Surrogate-model predictions

- 4H-silicon carbide, complex of an Ag-on-Si substitution and a vanadium-on-C substitution: ML-HSE06 binding energy Eb (energy cost of separating the pair) for (Ag_Si-vanadium_C)⁺¹ from Ag_Si⁰ + vanadium_C⁺¹ 2.03 eV